Machine-learning estimates, not calculations

Calculations on migration of the Hf_C–V_C pair in 3C-silicon carbide (neutral) with ML-r2SCAN yield a migration barrier of 5.39 eV.
Calculations on calcium on the hafnium site neighboring lutetium on the hafnium site in hafnium oxide (Pca2_1, #29) with surrogate HSE06 yield a pairing energy (neutral defects, isolated defects minus complex) of 0.66 eV.